A fitted model's guesses for materials that may not exist

ML-r2SCAN run on orthorhombic Ti₂Mn₅Zn₁₁Ga₂ in Imm2, Ga/Zn site exchange, charge: 0 finished: antisite pair formation energy (nearby sites) = -0.06 eV
ML-r2SCAN+rVV10 run on amorphous silicon-carbon-nitrogen-hydrogen (55 at.% Si, 16 at.% C, 16 at.% N and 13 at.% H, 2.229 g/cc) (remark: a learned potential made the glass) finished: formation energy E_f = -0.09 eV atom⁻¹
ML-r2SCAN+rVV10 run on orthorhombic C₅H₅NOS in Pna2₁ finished: shear modulus μ = 5.7 GPa
ML-r2SCAN+rVV10 run on amorphous silicon zirconium aluminum oxynitride (Zr/(Si+Zr+Al) = 0.21, Al/(Si+Zr+Al) = 0.07, N/(N+O) = 0.18) (remark: a learned potential made the glass) finished: formation energy E_f = -2.71 eV atom⁻¹
ML-r2SCAN run on tetragonal LaBe₂Ga₃S₄O₂₀(103) surface in I-4, from the bulk band edges finished: ionization potential = 8.35 eV
ML-r2SCAN+rVV10 run on monoclinic Y₆GaTe₃Se₂ in C2/m, neutral gallium-site vacancy (VGa), Ga-rich regime finished: E_f = 2.76 eV
ML-RPBE run on CdInBiTe in Cmmm, (021) surface finished: H adsorption energy (RPBE) = 0.60 eV
ML-RPBE run on Ti2Mo3 in I4/mmm, (001) surface finished: N adsorption energy (RPBE) = -2.66 eV